Machine-learning estimates, not calculations

Q: What does ML-predicted HSE06 give for a nearest-neighbor pair of Sr at a Zr site and Ba replacing a Zr atom in monoclinic ZrO2 (remark: shallow levels aren't counted)?
A: The E(-2/-4) − E_VBM is 2.21 eV.

Task: estimate the surrogate HSE06 result for a nearest-neighbor pair of interstitial K and a S atom occupying an O site in rutile GeO2 (remark: shallow levels aren't counted).
Answer: E(+3/+1) − E_VBM 0.56 eV

Task: estimate the surrogate HSE06 result for a pair made of vanadium in an interstitial position and a Pd-for-C substitution in 4H-silicon carbide (remark: shallow levels aren't counted).
Answer: (0/-) thermodynamic transition level above the valence band edge 2.46 eV

Q: What does ML-HSE06 give for an extra, interstitial C atom beside a F_O substitution in zircon, ZrSiO4 (remark: shallow levels aren't counted)?
A: The position of the 0/-1 level above the VBM is 3.95 eV.

Task: estimate the ML-HSE06 result for a nearest-neighbor pair of Cl on the O site and B replacing an In atom in bixbyite In2O3 (remark: shallow levels aren't counted).
Answer: transition level above valence band (+2/+1) 0.17 eV

Q: What does ML-predicted HSE06 give for the Be_i-Mg_i pair in periclase (MgO) (remark: shallow levels aren't counted)?
A: The transition level for +4/+2 relative to the VBM is 4.1 eV.

Q: What does surrogate HSE06 give for Hf on the Y site next to a Ta atom occupying an Y site in bixbyite Y2O3 (remark: shallow levels aren't counted)?
A: The 0/-1 level, VBM-referenced is 5.23 eV.

Q: What does ML-predicted HSE06 give for Se on Ge's site next to interstitial Li in germanium (remark: shallow levels aren't counted)?
A: The transition level above valence band (+3/+1) is 0.39 eV.